Machine-learning estimates, not calculations

Interstitial tungsten (W(i)) diffusion in 4H-SiC (q=+1) was studied in ML-r2SCAN, where its migration barrier equals 2.3 eV.
Substitutional hafnium on the indium site paired with substitutional beryllium on the gallium site in InGaZnO4 (indium gallium zinc oxide) (P2/m, No. 10) (atomically ordered alloy) was studied in estimated HSE06, where its binding energy of the complex for neutral pair from neutral constituents (isolated defects minus complex) equals 2.6 eV.
Within ML-estimated HSE06, substitutional indium on the zirconium site paired with substitutional copper on the zirconium site in HfZrO4 (hafnium zirconium oxide) (Pc, No. 7) (atomically ordered alloy) is found to have a binding energy of the complex for Cu(Zr)^{×} + In(Zr)′ -> (Cu(Zr)-In(Zr))′ (isolated defects minus complex) of 0.61 eV.
Vanadium on a lattice site paired with antimony on a lattice site in diamond cubic Si was studied in estimated HSE06, where its binding energy of the complex for neutral pair from neutral constituents (isolated defects minus complex) equals 0.94 eV.
Within ML-estimated HSE06, vanadium at an interstitial site paired with substitutional sulfur on the oxygen site in monoclinic HfO2 (P2_1/c, No. 14) is found to have a binding energy of the complex for neutral pair from neutral constituents (isolated defects minus complex) of 0.5 eV.
Substitutional sulfur on the oxygen site paired with substitutional phosphorus on the zirconium site in monoclinic ZrO2 was studied in ML-estimated HSE06, where its binding energy of the complex for neutral pair from neutral constituents (isolated defects minus complex) equals 1.29 eV.